Surrogate-model predictions for possibly hypothetical materials (not calculations).

As1 Cu1 S1 (space group Pnma, orthorhombic) by ML-r2SCAN (remark: without LO-TO splitting) → top optical phonon 369 cm⁻¹
Al1 Ba2 F1 S3 (space group P4/nmm, tetragonal) by ML-r2SCAN (remark: without LO-TO splitting) → top optical phonon 437 cm⁻¹
CaAlCl3 (space group Pnn2) by ML-r2SCAN (remark: without LO-TO splitting) → top optical phonon 419 cm⁻¹
Cs3 I9 La2 (space group P-3m1, trigonal) by ML-r2SCAN+rVV10 (remark: without LO-TO splitting) → top optical phonon 160 cm⁻¹
Cs1 Dy1 S3 Zn1 (space group Cmcm, orthorhombic) by ML-r2SCAN+rVV10 (remark: without LO-TO splitting) → top optical phonon 338 cm⁻¹
Ba3 Ca1 Er2 Ga12 O25 (space group P2_1/m, monoclinic) by ML-r2SCAN (remark: without LO-TO splitting) → top optical phonon 819 cm⁻¹
Cr6 Ga2 O6 S9 Sc2 (space group P-1, triclinic) by ML-r2SCAN+U (remark: without LO-TO splitting) → top optical phonon 613 cm⁻¹
Cs2Zn3S4 (space group C2/c) by ML-r2SCAN+rVV10 (remark: without LO-TO splitting) → top optical phonon 345 cm⁻¹